ML estimates

ML-r²SCAN and r²SCAN+rVV10 run on CeCaNa2Se4 (#10) finished: ε(0) = 14.2
ML-r²SCAN+rVV10 run on MgSb9 (#8) finished: Drude plasma frequency = 3.21 eV